Machine-learning estimates for known or invented materials.

At the ML-r2SCAN level, rhombohedral Y$_{4}$MgRu$_{2}$Ga (R$\bar{3}$m, #166) shows an interband ε2 (1 eV) of 29.0. At the ML-r2SCAN level, orthorhombic NbRh$_{6}$In$_{5}$ (Cmmm, #65) shows an interband ε2 (1 eV) of 26.9. At the ML-r2SCAN level, tetragonal YMgAl (I4/mmm, #139) shows an interband ε2 (1 eV) of 35.9. At the ML-r2SCAN level, tetragonal CoPt$_{2}$Be (P4/mmm, #123) shows an interband ε2 (1 eV) of 30.6.